Machine-learning estimates, not calculations

According to ML-predicted r2SCAN+rVV10, AuZn (100) (Pm3̄m) with a Zr₂Si (001) (I4/mcm) overlayer has a work of separation of 3.56 J m⁻².
At the ML-predicted r2SCAN+rVV10 level, NiF₂ (100) (P4₂/mnm) with a BaSe (100) (Fm3̄m) overlayer shows a work of separation of 0.7 J m⁻².
According to ML-predicted r2SCAN+rVV10, Ge₂As₂Te₅ (0001) (P3̄m1) with a Ta₂AlC (0001) (P6₃/mmc) overlayer (remark: this method failed a lab check: work of separation) has a work of separation of 2.2 J m⁻².
According to ML-predicted r2SCAN+rVV10, CaO (100) (Fm3̄m) with a CdF₂ (111) (Fm3̄m) overlayer has a work of separation of 0.98 J m⁻².
According to ML-predicted r2SCAN+rVV10, R-3m RbLuS2(10-14) on I-42d AgAlTe2(110) has a work of separation of 0.46 J m⁻².
According to ML-predicted r2SCAN+rVV10, LaPt₂ (111) (Fd3̄m) with a Cu (111) (Fm3̄m) overlayer has a work of separation of 2.81 J m⁻².
At the ML-predicted r2SCAN+rVV10 level, I41/a SrMoO4(001) on P21/m HfSe3(001) shows a work of separation of 0.27 J m⁻².
According to ML-predicted r2SCAN+rVV10, Pd (111) (Fm3̄m) with a MoP (0001) (P6̄m2) overlayer has a work of separation of 4.74 J m⁻².
According to ML-predicted r2SCAN+rVV10, Si (110) (Fd3̄m) with an Al (100) (Fm3̄m) overlayer (remark: this method failed a lab check: work of separation) has a work of separation of 2.09 J m⁻².
At the ML-predicted r2SCAN+rVV10 level, PrMg (100) (Pm3̄m) with a NbRu (111) (P4/mmm) overlayer shows a work of separation of 3.62 J m⁻².
At the ML-predicted r2SCAN+rVV10 level, Pm-3m ZrRh3(100) on I4/mmm NbGa3(101) shows a work of separation of 4.2 J m⁻².
At the ML-predicted r2SCAN+rVV10 level, Pt (111) (Fm3̄m) with a VNi₃ (101) (I4/mmm) overlayer shows a work of separation of 5.44 J m⁻².
At the ML-predicted r2SCAN+rVV10 level, NbRuSb (110) (F4̄3m) with a KDyS₂ (101̄4) (R3̄m) overlayer shows a work of separation of 1.04 J m⁻².
At the ML-predicted r2SCAN+rVV10 level, I4/mmm HfH2(112) on Fm-3m Ir(100) shows a work of separation of 4.3 J m⁻².
According to ML-predicted r2SCAN+rVV10, ZnTe (110) (F4̄3m) with an Ag₃PO₄ (110) (P4̄3n) overlayer has a work of separation of 0.78 J m⁻².
According to ML-predicted r2SCAN+rVV10, Pnnm PtGe2(010) on P-3m1 MgBr2(0001) (remark: this method failed a lab check: work of separation) has a work of separation of 0.22 J m⁻².
According to ML-predicted r2SCAN+rVV10, Ir₂P (111) (Fm3̄m) with a NiTe₂ (0001) (P3̄m1) overlayer has a work of separation of 2.19 J m⁻².
According to ML-predicted r2SCAN+rVV10, Ibam SiS2(010) on Fm-3m LiCl(100) has a work of separation of 0.16 J m⁻².
At the ML-predicted r2SCAN+rVV10 level, Ca₃PN (100) (Pm3̄m) with a NbTe₄ (110) (P4/mcc) overlayer (remark: this method failed a lab check: work of separation) shows a work of separation of 1.23 J m⁻².
According to ML-predicted r2SCAN+rVV10, the Co (0001)/B-terminated rhenium diboride-type ReB₂ (0001) interface (remark: this method has passed no lab check, and failed one on pairs that react) has a work of separation of 4.12 J m⁻².
At the ML-predicted r2SCAN+rVV10 level, Zr₂Si (211) (I4/mcm) with a Ru (101̄0) (P6₃/mmc) overlayer shows a work of separation of 5.16 J m⁻².
At the ML-predicted r2SCAN+rVV10 level, BeTe (111)B (F4̄3m) with a HfTe₅ (010) (Cmcm) overlayer (remark: this method failed a lab check: work of separation) shows a work of separation of 0.16 J m⁻².
At the ML-predicted r2SCAN+rVV10 level, SrNbO₃ (010) (Pnma) with a CoB (110) (Pnma) overlayer shows a work of separation of 2.82 J m⁻².
According to ML-predicted r2SCAN+rVV10, SnO₂ (110) (P4₂/mnm) with a NdCd (110) (Pm3̄m) overlayer (remark: this method failed a lab check: work of separation) has a work of separation of 2.76 J m⁻².